Task: estimate the ML-GW (G0W0@r2SCAN) result for Al3TaO7 in P-1.
Answer: estimated lowest direct energy gap with spin–orbit effects 6.33 eV

Task: estimate the ML-r2SCAN result for ScCuSi in F-43m.
Answer: estimated lowest direct energy gap with spin–orbit effects 0.85 eV

Task: estimate the ML-r2SCAN result for PdMgO3 in C2/m, monoclinic.
Answer: estimated lowest direct energy gap with spin–orbit effects 1.81 eV

Q: What does ML-r2SCAN+rVV10 give for Sn2Gd2Rb2SeS7 in P3m1, trigonal?
A: The estimated lowest direct energy gap with spin–orbit effects is 1.34 eV.

Q: What does ML-r2SCAN give for Ir2GaAlTa2Zr2 in Fdd2, orthorhombic?
A: The estimated lowest direct energy gap with spin–orbit effects is 0.56 eV.

Task: estimate the ML-r2SCAN result for WY2CeO8 in Pmmm, orthorhombic.
Answer: estimated lowest direct energy gap with spin–orbit effects 2.03 eV

Task: estimate the ML-r2SCAN+rVV10 result for TaP4Po6Cl5 in P-1, triclinic.
Answer: estimated lowest direct energy gap with spin–orbit effects 0.76 eV

Task: estimate the ML-HSE06 result for AuYSrSe3 in Cmcm, orthorhombic.
Answer: estimated lowest direct energy gap with spin–orbit effects 1.90 eV